Machine-learning estimates, not calculations

The first-neighbour pair formed by the Sn-on-Si substitution and one Br atom in place of a host N atom in β-Si3N4 was studied in surrogate HSE06, where its association energy for Br_N(+2) + Sn_Si(0) → Br_N–Sn_Si(+2) equals 0.06 eV. The first-neighbour pair formed by I substituting for O and the C interstitial in rutile GeO2 in P42/mnm was studied in surrogate HSE06, where its binding energy (positive if they attract) (I_O(+1) + C_i(+4) → I_O–C_i(+5)) equals -1.38 eV.